Estimates from a network trained on simulations for materials that may not exist

The (111) surface plane of LaBeSbO [P4/nmm] (from the bulk band edges) was studied in ML-HSE, where its IP equals 3.73 eV.
Within ML-r2SCAN with HSE06 band edges, chlorine incorporated on the oxygen sublattice (ClO) in Ba6SrZr(BO3)6 [R-3] (in the growth that favours it most) (remark: further charges may be stable) is found to have a ΔHf (EF = E_VBM + Eg/2) of 1.44 eV.
Within ML-r2SCAN with HSE06 band edges, lithium incorporated on the zinc sublattice (LiZn) in ZnGa2Se4 [I-4] (in the growth that favours it most) (remark: further charges may be stable) is found to have a ΔHf (EF = E_VBM + Eg/2) of 0.07 eV.
Within ML-r2SCAN with HSE06 band edges, O on P's site in BaPt2P3 [P21/c] (in the growth that favours it most) (remark: further charges may be stable) is found to have a ΔHf (EF = E_VBM + Eg/2) of 2.34 eV.
Within ML-r2SCAN+U and HSE06, Ba2TaMoO6 [C2/m] is found to have a static dielectric constant of 23.7.
Within ML-r²SCAN, the (001) surface plane of VP2O7 [P-1] is found to have an E_surf of 0.71 J/m2.
Within ML-HSE06+SOC, the Ga0.5625In0.4375As/Al0.625In0.375As interface on a (001) In0.375Al0.625As substrate (remark: this method failed a lab check) is found to have a ΔEv (In0.4375Ga0.5625As relative to In0.375Al0.625As) of 0.33 eV.
Within ML-r²SCAN, the (311) surface plane of LiIrZn2 [Fm-3m] is found to have an E_surf of 1.38 J/m2.
Within ML-r2SCAN with HSE06's shift, non-crystalline Te45Ga44Ge7As4 (remark: a learned potential made the glass; this method failed a lab check) is found to have a predicted optical gap E_opt from Tauc extrapolation of 0.93 eV.
C2H5IN6PbS [P2_1/c] was studied in ML-r2SCAN+rVV10, where its bulk elastic modulus equals 20.5 GPa.
NbO2Br [P4_2/mcm] was studied in ML-r2SCAN+rVV10, where its hole effective mass equals 1.55 m_e.
Within ML-HSE06+SOC, the MgTe0.6875S0.3125/CdTe0.3125Se0.6875 interface on a (001) GaAs0.625Sb0.375 substrate (remark: this method failed a lab check) is found to have a ΔEv (MgS0.3125Te0.6875 relative to CdSe0.6875Te0.3125) of -0.25 eV.